Machine-learning estimates, not calculations

When Sr2Nb5O9 (001) (P4/mmm) on top of GaP (110) (F-43m) is calculated with ML-predicted r2SCAN+rVV10 (remark: this method failed a lab check: work of separation), the interfacial work of separation is 0.91 J/m2.

We ran ML-predicted r2SCAN+rVV10 on Ir (111) (Fm-3m) on top of Bi2Ir2O7 (100) (Fd-3m) and found that its interfacial work of separation is 1.81 J/m2.

When In (101) (I4/mmm) on top of Ta5N6 (0001) (P6_3/mcm) is calculated with ML-predicted r2SCAN+rVV10, the interfacial work of separation is 2.01 J/m2.

When Ir (100) (Fm-3m) on top of Ge (111) (Fd-3m) is calculated with ML-predicted r2SCAN+rVV10 (remark: this method failed a lab check: work of separation), the interfacial work of separation is 3.67 J/m2.

When P4/mmm NbIr(101) on Fdd2 PtF4(100) is calculated with ML-predicted r2SCAN+rVV10 (remark: this method failed a lab check: work of separation), the interfacial work of separation is 4.18 J/m2.

We ran ML-predicted r2SCAN+rVV10 on TiSb2 (110) (I4/mcm) on top of CaSe (100) (Fm-3m) (remark: this method failed a lab check: work of separation) and found that its interfacial work of separation is 0.45 J/m2.

When RhF3 (01-12) (R-3c) on top of Nb2O5 (100) (C2/c) is calculated with ML-predicted r2SCAN+rVV10, the interfacial work of separation is 1.39 J/m2.

We ran ML-predicted r2SCAN+rVV10 on I41md TaP(103) on P63/mmc VP(10-10) and found that its interfacial work of separation is 1.82 J/m2.

When MgH2 (100) (P4_2/mnm) on top of CuInSe2 (101) (I-42d) is calculated with ML-predicted r2SCAN+rVV10, the interfacial work of separation is 0.65 J/m2.

We ran ML-predicted r2SCAN+rVV10 on Cmcm CaAg(111) on I4/mcm W5Si3(100) and found that its interfacial work of separation is 1.98 J/m2.

We ran ML-predicted r2SCAN+rVV10 on Ti2AlC (0001) (P6_3/mmc) on top of Na2PtO2 (011) (Immm) (remark: this method failed a lab check: work of separation) and found that its interfacial work of separation is 2.38 J/m2.

When FePd (001) (P4/mmm) on top of InBi (001) (P4/nmm) is calculated with ML-predicted r2SCAN+rVV10, the interfacial work of separation is 1.92 J/m2.

When NbAs (101) (I4_1md) on top of KTbS2 (0001) (R-3m) is calculated with ML-predicted r2SCAN+rVV10 (remark: this method failed a lab check: work of separation), the interfacial work of separation is 0.32 J/m2.

When BaH2 (100) (Pnma) on top of CaS (100) (Fm-3m) is calculated with ML-predicted r2SCAN+rVV10, the interfacial work of separation is 1.07 J/m2.

We ran ML-predicted r2SCAN+rVV10 on Co (111) (Fm-3m) on top of PdTe2 (0001) (P-3m1) and found that its interfacial work of separation is 2.03 J/m2.

When ZrN (100) (Fm-3m) on top of Y6WO12 (01-12) (R-3) is calculated with ML-predicted r2SCAN+rVV10 (remark: this method failed a lab check: work of separation), the interfacial work of separation is 1.48 J/m2.

We ran ML-predicted r2SCAN+rVV10 on HfN (100) (Fm-3m) on top of Fe4N (110) (Pm-3m) and found that its interfacial work of separation is 3.13 J/m2.

We ran ML-predicted r2SCAN+rVV10 on CuGaTe2 (110) (I-42d) on top of ZnSnAs2 (110) (I-42d) and found that its interfacial work of separation is 1.24 J/m2.

We ran ML-predicted r2SCAN+rVV10 on Fm-3m LaS(100) on Cmcm LaRh(010) and found that its interfacial work of separation is 1.48 J/m2.

When Hf3Te2 (001) (I4/mmm) on top of AgYTe2 (001) (P-42_1m) is calculated with ML-predicted r2SCAN+rVV10 (remark: this method failed a lab check: work of separation), the interfacial work of separation is 0.34 J/m2.

When ZnGa2Te4 (001) (I-4) on top of CdP2 (100) (Pna2_1) is calculated with ML-predicted r2SCAN+rVV10, the interfacial work of separation is 0.76 J/m2.

We ran ML-predicted r2SCAN+rVV10 on TaSb2 (001) (C2/m) on top of Pt (111) (Fm-3m) and found that its interfacial work of separation is 4.35 J/m2.

When Mo(110) on Ca-ended CaSnO3(010) (orthorhombic perovskite structure) is calculated with ML-predicted r2SCAN+rVV10 (remark: this method failed a lab check: a work of adhesion's change between two substrates), the interfacial work of separation is 1.46 J/m2.

When Cmcm NaAlF4(010) on R-3m Bi2Se3(0001) is calculated with ML-predicted r2SCAN+rVV10, the interfacial work of separation is 0.21 J/m2.

When Fd-3m MgAl2O4(100) on P-4m2 AlGaAs2(001) [zincblende (100)] is calculated with ML-predicted r2SCAN+rVV10, the interfacial work of separation is 1.43 J/m2.

We ran ML-predicted r2SCAN+rVV10 on AuSn (10-10) (P6_3/mmc) on top of Sr2Sn (001) (Pnma) (remark: this method failed a lab check: work of separation) and found that its interfacial work of separation is 1.49 J/m2.

We ran ML-predicted r2SCAN+rVV10 on Ge2Sb2Te5 (0001) (P-3m1) on top of HfO2 (010) (Pbca) and found that its interfacial work of separation is 0.4 J/m2.

When CoPt (101) (P4/mmm) on top of MoO3 (100) (Pnma) is calculated with ML-predicted r2SCAN+rVV10 (remark: this method failed a lab check: work of separation), the interfacial work of separation is 0.81 J/m2.

We ran ML-predicted r2SCAN+rVV10 on Fe3Al (110) (Fm-3m) on top of ZrO2 (110) (Fm-3m) (remark: this method failed a lab check: work of separation) and found that its interfacial work of separation is 1.82 J/m2.

When P42/mnm CoGa3(111) on R-3c Cr2O3(0001) is calculated with ML-predicted r2SCAN+rVV10 (remark: this method failed a lab check: work of separation), the interfacial work of separation is 1.83 J/m2.

When Zr5Te6 (10-11) (P-3m1) on top of SrF2 (110) (Fm-3m) is calculated with ML-predicted r2SCAN+rVV10 (remark: this method failed a lab check: work of separation), the interfacial work of separation is 0.55 J/m2.

We ran ML-predicted r2SCAN+rVV10 on Rh (100) (Fm-3m) on top of LaTaO4 (001) (P2_1/c) (remark: this method failed a lab check: work of separation) and found that its interfacial work of separation is 1.12 J/m2.